Estimated by a model fitted to DFT

[estimated HSE06] quartz (SiO₂) [P3₂21], vanadium in an interstitial position complexed with lithium in an interstitial position (remark: shallow levels aren't counted): E_CBM - E(+/2+) = 3.62 eV
[estimated r²SCAN] SiC [F4̄3m], Nbᵢ migration, 3C, q=0: migration barrier = 1.79 eV
[ML-estimated HSE06] monoclinic HfO₂ [P2₁/c], silicon-lutetium pair (Si_{O}–Lu_{Hf}) (remark: shallow levels aren't counted): E(0/+) - E_VBM = 3.19 eV
[ML-estimated HSE06] GeO₂ [P4₂/mnm], germanium-vacancy-assisted migration of germanium-site calcium, rutile, q=-6: migration barrier = 2.5 eV
[ML-estimated HSE06] BeO [P63mc], C migration by the vacancy mechanism, wurtzite, on O's site, paired with a vacancy of O, charge -2: migration barrier = 5.16 eV
[estimated HSE06] sapphire (Al₂O₃), vanadium in an interstitial position complexed with a hafnium-on-aluminum substitution (remark: shallow levels aren't counted): E(0/+) - E_VBM = 6.1 eV
[surrogate HSE06] rhombohedral LaAlO₃ [R3̄c], sodium-nitrogen pair (Na_{La}–N_{O}): Eb (isolated defects minus complex) for neutral defects = 1.78 eV
[ML-HSE06] zinc oxide (ZnO), iron-copper pair (Fe_{Zn}–Cu_{Zn}): Eb (isolated defects minus complex) for p-type limit, EF = Ev = -0.05 eV
[ML-predicted HSE06] Si, zinc-titanium pair (Zn_{Si}–Ti_{Si}): Eb (isolated defects minus complex) for p-type limit, EF = Ev = 0.74 eV
[ML-predicted HSE06] β-Si3N4 [P63/m], Be on Si's site next to Si on N's site (remark: shallow levels aren't counted): E_CBM - E(-/0) = 3.08 eV
[ML-predicted HSE06] molybdenite (MoS₂) [P6₃/mmc], zinc-manganese pair (Zn_{Mo}–Mn_{Mo}) (remark: shallow levels aren't counted): E(2-/-) - E_VBM = 0.78 eV
[estimated HSE06] rutile TiO₂ [P4₂/mnm], manganese-magnesium pair (Mnᵢ–Mg_{Ti}) (remark: shallow levels aren't counted): E(2-/-) - E_VBM = 2.92 eV
[surrogate HSE06] aluminum arsenide (AlAs), fluorine-tellurium pair (Fᵢ–Te_{As}): Eb (isolated defects minus complex) for n-type limit, EF = Ec = 0.56 eV
[ML-predicted HSE06] Ge, oxygen in an interstitial position complexed with substitutional vanadium: Eb (isolated defects minus complex) for n-type limit, EF = Ec = 0.51 eV
[surrogate HSE06] cubic Sc₂O₃, sulfur-magnesium pair (S_{O}–Mg_{Sc}): Eb (isolated defects minus complex) for Mg_{Sc} (q = +1) + S_{O} (q = +4) ⇌ (Mg_{Sc}-S_{O}) (q = +5) = 1.77 eV
[ML-estimated HSE06] cubic diamond (C), palladium-magnesium pair (Pd_{C}–Mg_{C}): Eb (isolated defects minus complex) for p-type limit, EF = Ev = 5.28 eV
[ML-estimated HSE06] A-type La₂O₃, oxygen-beryllium pair (Oᵢ–Beᵢ) (remark: shallow levels aren't counted): E(2+/3+) - E_VBM = 0.27 eV
[estimated HSE06] cubic CaF₂, vanadium in an interstitial position complexed with a strontium-on-calcium substitution (remark: shallow levels aren't counted): E(0/+) - E_VBM = 7.4 eV
[ML-HSE06] zinc selenide (ZnSe), cobalt-carbon pair (Coᵢ–C_{Se}): Eb (isolated defects minus complex) for C_{Se} (q = 0) + Coᵢ (q = +1) ⇌ (C_{Se}-Coᵢ) (q = +1) = 1.4 eV
[estimated HSE06] bixbyite In2O3 [Ia-3], In on O's site next to Sn on In's site (remark: shallow levels aren't counted): E(+/2+) - E_VBM = 1.7 eV
[ML-HSE06] 2H-WSe2 [P63/mmc], Be on W's site next to interstitial Cl: Eb (isolated defects minus complex) for neutral defects = 2.32 eV
[ML-HSE06] CuAu-I ordered In₀.₅Ga₀.₅As [P4̄m2], zirconium-sulfur pair (Zr_{Ga}–S_{As}), ordered alloy structure (remark: shallow levels aren't counted): E(0/2+) - E_VBM = 0.48 eV
[ML-HSE06] gallium phosphide (GaP), oxygen-germanium pair (O_{P}–Ge_{Ga}): Eb (isolated defects minus complex) for p-type limit, EF = Ev = -0.38 eV
[ML-estimated HSE06] CdTe [F-43m], C migration by the interstitial mechanism, zinc-blende, charge -2: migration barrier = 0.98 eV